Neural-network predictions (not simulated directly):

LiSrAlSb2 (P2/m)
functional: ML-r²SCAN
electron effective mass m*: 0.29 mₑ

glassy B–Si–O (19.8 at.% B, 16.8 at.% Si and 63.4 at.% O)
functional: ML-r²SCAN with HSE06's shift
remark: a learned potential made the glass; this method failed a lab check
predicted Eg (Tauc): 8.21 eV

cubic Tl2CdMnF6 (Fm-3m, #225)
functional: ML-r²SCAN+U
predicted electronic band gap: 2.82 eV

monoclinic Zn4Cu8Si5OsSe12S8 (P2_1/m, #11)
functional: ML-r²SCAN+rVV10
Tr(κL)/3 of the isotopically pure material at 300 K (BTE, r2SCAN functional): 2.53 W/mK

monoclinic AsTe2 (P2_1/c, #14)
functional: an ML model of an optimally tuned hybrid with spin-orbit coupling
predicted electronic band gap: 0.71 eV

Zr3InN (Cmcm)
functional: ML-r²SCAN, quasi-harmonic to first order
r2SCAN-calculated average linear thermal expansivity at T = 300 K: 7.4 ppm/K

orthorhombic Ca5BeN4 (Pmmn, #59), (021)-oriented surface
functional: ML-r²SCAN
VBM depth below vacuum: 2.33 eV

glassy SbTeSe (atomic ratio Sb:Te:Se = 22:17:61)
functional: ML-r²SCAN+D3
remark: a learned potential made the glass
predicted gap without tail states: 1.07 eV

cubic Ag7Sn (Fm-3m, #225), (311)-oriented surface
functional: ML-r²SCAN
E_vac − EF: 4.30 eV

monoclinic Cr4Ga5La (C2/m, #12)
functional: ML-r²SCAN
modulus of rigidity: 49 GPa

AlTe (Fmm2)
functional: ML-HSE
predicted electronic band gap: 1.62 eV

monoclinic Ca3In2 (C2/c, #15)
functional: ML-r²SCAN
bulk modulus B: 31.5 GPa

glassy La36.4Ba4.5O59.1
functional: ML-r²SCAN+rVV10
remark: a learned potential made the glass
density (d): 6.05 g/cm^3

I4/mmm TiH2(101) on P-1 HfZrO4(110) [baddeleyite (110)]
functional: ML-r²SCAN+rVV10 with HSE06 band edges
remark: this method failed a lab check
φBn: 1.35 eV

orthorhombic Na2OsF7 (Pnma, #62)
functional: ML-r²SCAN
bulk modulus B: 29.1 GPa

SrZrO3/BaHf0.25Ge0.75O3 on NdScO3(001)
functional: an ML model of a dielectric-dependent hybrid+SOC
remark: this method failed a lab check
VBM of the first layer relative to the second layer: -0.49 eV

PdGeS3 (C2/m), F on S's site
functional: ML-HSE
remark: further charges may be stable
trap level Et − Ev (0/1−): 1.66 eV

Pr3TeO6Cl3 (P21)
functional: ML-r²SCAN
electron effective mass m*: 1.34 mₑ

triclinic CuSO3 (P-1, #2)
functional: ML-r²SCAN
bulk modulus B: 29.6 GPa

BAs (F-43m), B and As on each other's sites, charge: 0
functional: ML-r²SCAN
swap energy ΔE_swap for two nearby atoms: 3.08 eV

Rh in Al at 400 K
functional: ML-r²SCAN
Gibbs energy of GB segregation: -0.52 eV

orthorhombic Rb2CoBr4 (Pnma, #62), (110)-oriented surface, from the bulk band edges
functional: ML-r²SCAN+U+rVV10
VBM depth below vacuum: 6.73 eV

tetragonal Zn5Sb2Te4 (P4_2/mnm, #136)
functional: ML-r²SCAN and r²SCAN+rVV10
ε(0): 13.2

orthorhombic PuThFeCoSi4 (Pnma, #62)
functional: ML-r²SCAN
bulk modulus B: 125 GPa

glassy Sn–Ge–Zn–In–O (18 at.% Sn, 9 at.% Ge, 6.8 at.% Zn, 2.2 at.% In and 64 at.% O)
functional: ML-r²SCAN
remark: a learned potential made the glass
static relative permittivity: 13.2

CaSnF6 (Fm-3m)
functional: ML-HSE
predicted electronic band gap: 8.26 eV

SrHgGe2Se2O12 (Cc), (010) surface
functional: ML-r²SCAN
VBM depth below vacuum: 7.45 eV

tetragonal Zr3RuZn2 (P4/mmm, #123)
functional: ML-r²SCAN
predicted electronic band gap: 0.00 eV

glassy Ti–P–O (20.1 at.% Ti, 11.3 at.% P and 68.6 at.% O)
functional: ML-r²SCAN with HSE06's shift
remark: a learned potential made the glass; this method failed a lab check
predicted Eg (Tauc): 4.17 eV

Ca2SiO4 (P21/c), Ho on Ca's site
functional: ML-r²SCAN with HSE06 band edges
remark: further charges may be stable; 4f levels left out
trap level Et − Ev (1+/0): 6.02 eV

BaPuO2(TeO3)2 (C2/m)
functional: ML-HSE
predicted electronic band gap: 3.04 eV

hexagonal Hf2MnAl3 (P6_3/mmc, #194)
functional: ML-r²SCAN
predicted electronic band gap: 0.00 eV